# Approximate values from a learned model

compound  symmetry  method  Debye temperature of the mean phonon frequency [K]
europium indium bismuth oxide (EuIn7Bi8O24)  P-1, no. 2  ML-r2SCAN  529
La4Mn2Ge3S9  Pnma, no. 62  ML-r2SCAN+rVV10  335
strontium beryllium vanadium oxide (SrBeV2O7)  P2_1/c, no. 14  ML-r2SCAN  827
MgMnCr4Se8  F-43m  ML-r2SCAN  348
Cs3Mg2Cd6CuTe10P2  P-4m2  ML-r2SCAN  216
calcium gallium nickel fluoride (CaGaNiF6)  P-31c, no. 163  ML-r2SCAN+U  502
strontium iron tungsten sulfide (Sr2FeWS6)  P1, no. 1  ML-r2SCAN+U  365
Ba2FeGe2O7  P-421m  ML-r2SCAN+U  627